Learned estimates of DFT results.

We ran ML-r²SCAN on Mn3Y2Si (space group P63/mmc) and found that its ρ × λ (best axis) is 24.0 ×10⁻¹⁶ Ω m².
When Au4Ir3ZnTh2Ba (space group Immm) is calculated with ML-r²SCAN, the ρ × λ (best axis) is 18.1 ×10⁻¹⁶ Ω m².
When Zn2Pb4Y (space group Cmmm) is calculated with ML-r²SCAN, the ρ × λ (best axis) is 12.1 ×10⁻¹⁶ Ω m².
We ran ML-r²SCAN on NiZrSc3 (space group C2/m) and found that its ρ × λ (best axis) is 12.9 ×10⁻¹⁶ Ω m².
When CuNiTi4 (space group I422) is calculated with ML-r²SCAN, the ρ × λ (best axis) is 13.3 ×10⁻¹⁶ Ω m².
We ran ML-r²SCAN on La12Zn4Ag3Au6 (space group R-3m) and found that its ρ × λ (best axis) is 22.5 ×10⁻¹⁶ Ω m².
We ran ML-r²SCAN on Sc2RuSnN (space group P4/mmm) and found that its ρ × λ (best axis) is 10.9 ×10⁻¹⁶ Ω m².
When CeB2Mg2 (space group P4/mmm) is calculated with ML-r²SCAN, the ρ × λ (best axis) is 16.2 ×10⁻¹⁶ Ω m².
When Ga2FeTi (space group P4/mmm) is calculated with ML-r²SCAN, the ρ × λ (best axis) is 21.1 ×10⁻¹⁶ Ω m².
When Ni5SnSe2 (space group I4/mmm) is calculated with ML-r²SCAN+rVV10, the ρ × λ (best axis) is 16.0 ×10⁻¹⁶ Ω m².
When Ga2ZnPdSr2 (space group Ibam) is calculated with ML-r²SCAN, the ρ × λ (best axis) is 14.4 ×10⁻¹⁶ Ω m².
We ran ML-r²SCAN on BiGa2Sc2 (space group I4/mmm) and found that its ρ × λ (best axis) is 13.7 ×10⁻¹⁶ Ω m².